Surrogate-model predictions

Formula  System  Functional  Binding energy (neutral pair from neutral constituents, isolated defects minus complex) [eV]
m-hafnia  Al incorporated on the Hf sublattice adjacent to Be incorporated on the Hf sublattice (Al_Hf–Be_Hf)  ML-predicted HSE  1.5